Machine-learning estimates, not calculations

| Compound | Symmetry | System | Theory | Remark | Result |
|---|---|---|---|---|---|
| wurtzite GaN | P63mc | K_Ga-Mg_Ga complex | surrogate HSE06 | shallow levels aren't counted | 0/-1 level relative to the VBM 0.79 eV |
| corundum (Al2O3) | - | F_O-O_i pair | estimated HSE06 | - | energy released by the reaction F_O(+1) + O_i(0) → F_O–O_i(+1) 0.27 eV |
| 4H-SiC | - | Re occupying one C site adjacent to P occupying one Si site | ML-predicted HSE06 | - | energy lowering upon pairing, P_Si(+1) + Re_C(-1) → P_Si–Re_C(0) 1.54 eV |
| monoclinic ZrO2 | - | interstitially diffusing Pt in the +1 charge state | ML-estimated HSE06 | - | hopping barrier for long-range diffusion 2.88 eV |
| HfO2 | - | In atom at an interstitial site [+3], polar orthorhombic | ML-predicted HSE06 | - | activation energy for migration 2.23 eV |
| low quartz (SiO2) | - | V_Si-Cr_i complex | ML-predicted HSE06 | - | charge-conserving binding energy for v_Si(-1) + Cr_i(+1) → v_Si–Cr_i(0) 6.51 eV |
| zinc-blende SiGe | - | Ge on Si's site next to La on Ge's site, an ordered alloy | ML-estimated HSE06 | - | binding energy of the 0 complex 0.42 eV |
| β-Si3N4 | P63/m | substitutional As on the Si site in the first coordination shell of the N_i defect | ML-HSE06 | shallow levels aren't counted | energy of the -2/-4 transition below the conduction band bottom 0.89 eV |
| silicon | - | Ga_Si with a neighbouring V_Si with charge -2 | surrogate r2SCAN | - | migration barrier 1.2 eV |
| diamond | - | nearest-neighbour configuration of Se occupying one C site and the P-on-C substitution | estimated HSE06 | - | neutral-state association energy 0.8 eV |
| rhombohedral LaAlO3 | - | Fe interstitial carrying total charge +2 | ML-predicted r2SCAN | - | diffusion barrier 2.16 eV |
| bixbyite In2O3 | - | substitutional Hf on the In site and a single Mn atom replacing In side by side | ML-HSE06 | - | pair binding energy at total charge +3 -0.58 eV |
| ZnSe | - | interstitial Cr atoms, q = +1, zinc-blende | surrogate HSE06 | - | long-range migration barrier 0.46 eV |
| rock-salt MgO | - | Ga in place of one Mg atom next to Te replacing an O atom | surrogate HSE06 | shallow levels aren't counted | position of the +1/-1 level above the VBM 5.52 eV |
| wurtzite AlN | P63mc | single Be atom replacing Al immediately neighbouring N at an interstitial site | ML-estimated HSE06 | - | complex binding energy, Be_Al(0) + N_i(+1) → Be_Al–N_i(+1) 2.02 eV |
| cuprite Cu2O | - | N(i) carrying total charge +3 | ML-r2SCAN | - | migration barrier 1.04 eV |
| hexagonal La2O3 | - | Na substituting for La and a single Y atom replacing La on neighbouring sites | ML-estimated HSE06 | - | complex binding energy, Na_La(-2) + Y_La(0) → Na_La–Y_La(-2) 0.1 eV |
| HfZrO4 | Pc | substitutional C on the Hf sublattice paired with an extra, interstitial Fe atom, an ordered alloy | ML-HSE06 | - | binding energy of the pair in charge state +2 1.93 eV |
| ceria (CeO2) | - | N on O's site next to Sn on Ce's site | ML-predicted HSE06 | shallow levels aren't counted | thermodynamic +2/-1 level above the valence band 1.82 eV |
| rutile SnO2 | - | complex of hafnium on the tin site and sulfur at an oxygen site | ML-HSE06 | shallow levels aren't counted | (+6/+4) level measured from the valence band maximum 0.63 eV |
| 2H-WSe2 | - | substitutional Zn on the W site with Sb occupying one W site as its nearest neighbour | surrogate HSE06 | - | binding energy (positive if they attract) (between neutral defects) 0.4 eV |
| bixbyite scandia | - | complex formed by an Y atom occupying a Sc lattice site and a vanadium interstitial defect | ML-predicted DFT-HSE06 | shallow levels aren't counted | charge-state transition level (3+/2+) under the CBM 3.36 eV |
| rutile GeO2 | - | B_Ge-Mg_Ge complex | ML-predicted HSE06 | shallow levels aren't counted | energy of the -2/-3 transition above the valence band top 1.99 eV |
| crystalline InGaZnO4, with Ga and Zn ordered in rows | - | nearest-neighbor pair of titanium at a gallium site and a Fe_Zn substitution | ML-estimated HSE06 | shallow levels aren't counted | distance of the +2/+1 level below the conduction band 1.22 eV |
| TiC | Fm-3m | Ta(C) diffusing via V(C), rock-salt | ML-predicted r2SCAN | - | energy barrier for diffusion (excluding formation) 4.72 eV |
| bulk 2H-WS2 | - | Be_W-V_S complex | ML-estimated HSE06 | - | association energy for Be_W(-2) + v_S(0) → Be_W–v_S(-2) 0.62 eV |
| litharge-type SnO | - | Br_i^-1 | ML-HSE06 | - | rate-limiting migration barrier 0.29 eV |
| zircon (ZrSiO4) | - | Na interstitial immediately neighbouring Ni substituting for Zr | ML-estimated HSE06 | - | defect-pair binding energy for Ni_Zr(0) + Na_i(+1) → Ni_Zr–Na_i(+1) 0.51 eV |
| zinc-blende GaAs | F-43m | nearest-neighbour pair of substitutional Mo on the Ga site and Cu at a site normally held by Ga | surrogate HSE06 | - | energy gain upon Cu_Ga(-1) + Mo_Ga(+2) → Cu_Ga–Mo_Ga(+1) 0.76 eV |
| hafnon, HfSiO4 | - | Sc on the Si site next to Zn replacing a Hf atom | ML-estimated HSE06 | shallow levels aren't counted | thermodynamic charge transition level (0/-1) from the valence band 0.92 eV |
| zinc-blende GaP | - | Nb on Ga's site next to Sc on Ga's site | ML-HSE06 | shallow levels aren't counted | position of the +1/0 level above the VBM 1.09 eV |
| Ga2O3 | - | interstitially diffusing I [+1], β-phase | ML-r2SCAN | - | migration barrier 0.29 eV |